LaAuOSe (space group P2₁)
functional: ML-r2SCAN+U+rVV10
estimated band gap: 1.96 eV

Hf₄PtAl (space group P4/mmm)
functional: ML-DFT (r2SCAN)
estimated band gap: 0.00 eV

Ba₂LaZr₁₁Sb₆O₈ (space group P2/m)
functional: ML-DFT (r2SCAN)
estimated band gap: 0.00 eV

Mg₆CdGeBi₂P (space group Pnma)
functional: ML-DFT (r2SCAN)
estimated band gap: 0.00 eV

Mn(SH)Br (space group Pmn2₁)
functional: ML-r2SCAN+rVV10
estimated band gap: 2.36 eV

La₄Cr₄IrRh₇ (space group Cmcm)
functional: ML-DFT (r2SCAN)
estimated band gap: 0.00 eV

Al₇Ga₂Si₄PdPt₃ (space group P-3)
functional: ML-DFT (r2SCAN)
estimated band gap: 0.00 eV

Tm₂Pb₂O₇ (space group P4₁2₁2)
functional: ML-DFT (r2SCAN)
remark: 4f levels left out
estimated band gap: 1.40 eV

TeHf7Ti8O32 (space group P-62m)
functional: ML-DFT (r2SCAN)
estimated band gap: 1.95 eV

YSc₃In₃Te₄Se₄ (space group P2/m)
functional: ML-r2SCAN+rVV10
estimated band gap: 0.00 eV

Mg₉Si₁₃O₂₉(OH)₉N (space group P1)
functional: ML-r2SCAN+U+rVV10
estimated band gap: 4.70 eV

SrGe₂Se₅ (space group C2)
functional: ML-r2SCAN+rVV10
estimated band gap: 1.36 eV

Na₂ZnO₂ (space group P-3m1)
functional: ML-DFT (r2SCAN)
estimated band gap: 1.84 eV

C₁₂H₁₁Cl₃P₃V (space group P-1)
functional: ML-r2SCAN+rVV10
estimated band gap: 1.45 eV

GdPdSn (space group P6₃mc)
functional: ML-DFT (r2SCAN)
estimated band gap: 0.00 eV

SrSc₂F₈ (space group C2/m)
functional: ML-DFT (r2SCAN)
estimated band gap: 6.55 eV

Ag₂Zn₂F₇ (space group P-1)
functional: ML-DFT (r2SCAN)
estimated band gap: 0.05 eV

GeF₄ (space group P-1)
functional: ML-r2SCAN+rVV10
estimated band gap: 5.91 eV

YScI6 (space group C2)
functional: ML-r2SCAN+rVV10
estimated band gap: 2.42 eV

La4Mo3S4I5Cl (space group P4/mmm)
functional: ML-r2SCAN+rVV10
estimated band gap: 0.00 eV

La3YN4 (space group Pm-3m)
functional: ML-DFT (r2SCAN)
estimated band gap: 0.17 eV

Rb₃AsS₄ (space group I-42m)
functional: ML-DFT (r2SCAN)
estimated band gap: 2.60 eV

Cs2Sn5PtI6Br8 (space group I4/mmm)
functional: ML-r2SCAN+rVV10
estimated band gap: 1.09 eV

CsErCdTe₃ (space group Cmcm)
functional: ML-DFT (r2SCAN)
remark: 4f levels left out
estimated band gap: 1.95 eV